Estimates from a network trained on simulations

crystal & symmetry & theory & shear modulus [GPa] \\
\hline
Tl4SnTe2Se & I4/mcm & ML-r2SCAN+rVV10 & 17.7 \\